Estimated by a model fitted to DFT

Crystal & Method & Remark & W_sep [J/m^2] \\
\hline
Pnma Cr3C2(100) on F-43m CdS(110) & ML-r²SCAN+rVV10 & this method failed a lab check: work of separation & 2.1 \\